Predictions of a model fitted to DFT for materials that may not exist (not calculations)

Compound & Space group & System & Theory & Remark & (0/-1) defect level above the top of the valence band [eV] \\
\hline
LaMg$_3$Bi$_3$ & R$\bar{3}$ & substitutional Li impurity at the Mg site & ML-DFT-HSE06 & further charges may be stable & 0.00 \\
AuOF & R$\bar{3}$ & substitutional Cl impurity at the O site & ML-DD-RSH-CAM & further charges may be stable & 4.50 \\
SrBi$_2$O$_6$ & P$\bar{3}$1m & substitutional Cr impurity at the Bi site & ML-DFT-HSE06 & further charges may be stable & 2.16 \\
AgInGeTe4 & I-4 & Al on Ge's site & ML-DFT-HSE06 & further charges may be stable & 0.01 \\
Sn$_3$GeSe$_8$O$_{24}$ & C2 & O vacancy & ML-r²SCAN with HSE06 band edges & further charges may be stable & 3.76 \\
Mg$_2$Bi$_2$Se$_6$ & R$\bar{3}$ & substitutional F impurity at the Se site & ML-r²SCAN+rVV10 with HSE06 band edges & further charges may be stable & 0.49 \\
Cd$_3$(AsO$_4$)$_2$ & P2$_1$/c & substitutional N impurity at the O site & ML-DFT-HSE06 & further charges may be stable & 2.07 \\
Ba$_6$Sc$_2$Te$_3$O$_{18}$ & Immm & O vacancy & ML-r²SCAN with HSE06 band edges & further charges may be stable & 3.67 \\
MgSiN$_2$ & I$\bar{4}$2d & Mg vacancy & ML-DFT-HSE06 & further charges may be stable & 1.30 \\
chalcopyrite BeGeAs$_2$ & - & substitutional Ir impurity at the As site & ML-DFT-HSE06 & further charges may be stable & 0.70 \\
Rb2RaTa2O7 & Cm & Ta vacancy & ML-DD-RSH-CAM & further charges may be stable & 2.38 \\
SiS$_2$ & Ibam & substitutional Fe impurity at the Si site & ML-r²SCAN+rVV10 with HSE06 band edges & further charges may be stable & 1.37 \\